Estimates, from a fitted model

It is well established that the ML-estimated static dielectric constant ε_s of Zn$_2$S$_3$ is 16.5.

Pt$_2$PdBaO$_6$ datasheet
ML-estimated relative permittivity (typ.): 12.3

Ba$_{1.92}$Nd$_{0.04}$Ce$_{0.04}$MgGe$_{1.95}$Si$_{0.05}$O$_7$ exhibits an ML-estimated static dielectric constant of 9.5.

A: CuTiCs$_2$O$_4$ has an ML-estimated zero-frequency dielectric constant of 9.5.